Values estimated by a neural network for materials that may not exist:

At the ML-DFT-r2SCAN level, Rh2Ni3Si5 in Ibam shows a minimum unscreened plasma frequency of 2.43 eV.
At the ML-DFT-r2SCAN level, WZn4Pt5 in P4/mmm shows a minimum unscreened plasma frequency of 5.22 eV.
At the ML-DFT-r2SCAN level, Au4CuSi in Cmcm shows a minimum unscreened plasma frequency of 4.77 eV.
According to ML-DFT-r2SCAN, Ca2In8Al in P4/mmm has a minimum unscreened plasma frequency of 5.48 eV.
At the ML-DFT-r2SCAN level, La3Mg3IrZn2 in P-62m shows a minimum unscreened plasma frequency of 2.69 eV.
At the ML-DFT-r2SCAN level, Y2PMgPd in Pmmm shows a minimum unscreened plasma frequency of 2.12 eV.
At the ML-DFT-r2SCAN level, Cr2MnRu in P2_1/m shows a minimum unscreened plasma frequency of 1.87 eV.
At the ML-DFT-r2SCAN level, AlVZn2CuNi2Ru in R3m shows a minimum unscreened plasma frequency of 2.72 eV.
According to ML-r2SCAN+U, Ba2MnNiAg9F18 in P-4 has a minimum unscreened plasma frequency of 0.25 eV.
According to ML-DFT-r2SCAN, ZrIr5 in Cmmm has a minimum unscreened plasma frequency of 4.03 eV.
According to ML-DFT-r2SCAN, Fe2ZnN in R3m has a minimum unscreened plasma frequency of 2.16 eV.
According to ML-r2SCAN+rVV10, AuNb2Se4 in P3m1 has a minimum unscreened plasma frequency of 0.91 eV.